Values estimated by a neural network (not calculations)

We ran ML-r2SCAN+rVV10 with HSE06 band edges on Nb3Si2(110) on a FeP2(001) substrate (remark: this method failed a lab check) and found that its Φ_Bn is 0.75 eV.

We ran ML-r2SCAN+rVV10 with HSE06 band edges on LaSb(100) on a ferroelectric orthorhombic ZrO2(110) substrate, fit 2 (remark: this method failed a lab check) and found that its Φ_Bn is 1.37 eV.

When W2C(010) on a SnF3(100) substrate is calculated with ML-r2SCAN+rVV10 with HSE06 band edges (remark: this method failed a lab check), the Φ_Bn is 1.35 eV.

We ran ML-r2SCAN+rVV10 with HSE06 band edges on I4/mmm In(101) on Cmcm Ta3N5(001) (remark: this method failed a lab check) and found that its Φ_Bn is 0.30 eV.